Estimates from a network trained on simulations for possibly hypothetical materials (not first-principles results):

We ran ML-hybrid DFT (HSE06) on Mn2PbBr6 (space group C2/m) and found that its estimated bandgap is 3.91 eV.
When aluminum arsenide (001) with a Zr5Ge3 overlayer is calculated with ML-DFT (r2SCAN), the areal energy density of the interface is 0.49 J/m^2.
When Cu2FeGaO12Sc4 (space group C2/c, no. 15) is calculated with ML-r2SCAN+U, the compression modulus is 192 GPa.
We ran ML-PBE0 on NiPd8Ca7F48 (space group Fm-3m) and found that its estimated bandgap is 5.13 eV.
We ran ML-r2SCAN with HSE06 band edges on Nb at the Mg position in Mg3O5Ta (space group P21/m, no. 11) (at the chemical potential limit most favorable to the defect) (remark: further charges may be stable) and found that its formation energy with the Fermi level at midgap is 2.15 eV.
When the (203) surface plane of perovskite GdO3Sc is calculated with an ML model of the study of adsorption in HSE06+D4 (starting from r2SCAN's structures), the ΔE_ads of F (HSE06-D4) is 0.08 eV.
We ran ML-DFT (r2SCAN) on Mg6S5Se (space group C2/m, no. 12) and found that its ε(0) is 15.3.
When O6PoSr2Zn (space group C2/m, no. 12) is calculated with ML-r2SCAN0, the ε(0) is 17.8.
We ran ML-r2SCAN+rVV10 on CdSe3Sn (space group C2221, no. 20) and found that its E_f is -0.50 eV per atom.
We ran ML-r2SCAN+rVV10 on a-SiO2–Al2O3–Sc2O3 (87 mol% SiO2, 10.7 mol% Al2O3, 2.3 mol% Sc2O3) (remark: a learned potential made the glass) and found that its ρ is 2.35 g/cm³.
We ran ML-DFT (r2SCAN) on Zn4W3Mo4 (space group C2/m) and found that its compression modulus is 203 GPa.
We ran ML-HSE06 with spin–orbit coupling on the In0.0625Al0.9375As0.3125P0.6875/Zn0.375Mg0.625S0.4375Se0.5625 interface on a (001) InP substrate (remark: this method failed a lab check) and found that its valence band step from Zn0.375Mg0.625S0.4375Se0.5625 to In0.0625Al0.9375As0.3125P0.6875 is 1.09 eV.
When Nb2CS2/single-layer molybdenum ditelluride is calculated with ML-r2SCAN+rVV10 with HSE06 band edges (remark: this method failed a lab check), the n-type barrier height is 1.39 eV.
We ran ML-hybrid DFT (HSE06) on the (10-1) surface plane of AlH4NO2 (space group P21/c, no. 14) (from the bulk band edges) and found that its ionization potential (IP) is 7.31 eV.
When a stack of two CaAsS3 monolayers is calculated with ML-r2SCAN+rVV10 (remark: this method failed a lab check), the interfacial work of separation is 0.226 J/m^2.
We ran ML-DFT (r2SCAN) on the (102) surface plane of LaNaO2 (space group P21/c, no. 14) and found that its ionization potential (IP) is 3.92 eV.